Surrogate-model predictions

| Crystal | Symmetry | System | Method | Result |
|---|---|---|---|---|
| silicon | - | H_Si–V_Si pair carrying total charge -2 | ML-predicted r2SCAN | migration barrier 1.93 eV |
| zircon-type ZrSiO4 | - | interstitial vanadium diffusion, charge state +5 | ML-estimated DFT-HSE06 | migration barrier 1 eV |
| Y2O3 | Ia-3 | P migration by the vacancy mechanism, bixbyite, on O's site, paired with a vacancy of O, charge +3 | ML-estimated HSE06 | migration barrier 1.76 eV |
| La2O3 | P-3m1 | diffusing Te interstitials, q = 0, hexagonal | estimated r2SCAN | kinetic barrier to long-range diffusion 0.71 eV |
| ZnSe | - | Ti interstitial in the 0 charge state, zinc-blende | surrogate r2SCAN | long-range migration barrier 1.15 eV |
| HfSiO4 | I41/amd | Mn migration by the interstitial mechanism, zircon-type, charge 0 | ML-estimated r2SCAN | energy barrier for diffusion (excluding formation) 0.49 eV |
| C | Fd-3m | W on the C site paired with a C vacancy, q = -2, diamond-cubic | surrogate HSE06 | activation energy for migration 8.29 eV |
| SiGe | F-43m | Co in interstitial configuration with charge 0, ordered zinc-blende | ML-predicted r2SCAN | rate-limiting migration barrier 0.42 eV |
| Ge | - | Ga interstitial, q = +3, diamond-cubic | ML-estimated r2SCAN | migration energy 0.72 eV |
| fluorite CaF2 | - | Ca-site Sb with an adjacent Ca vacancy carrying total charge +1 | estimated HSE06 | rate-limiting migration barrier 2.79 eV |
| polar orthorhombic HfO2 | - | Co_i with charge +2 | estimated r2SCAN | hopping barrier for long-range diffusion 2.68 eV |
| YOF | - | interstitially diffusing Si with charge +4, rhombohedral | surrogate r2SCAN | migration enthalpy 2.15 eV |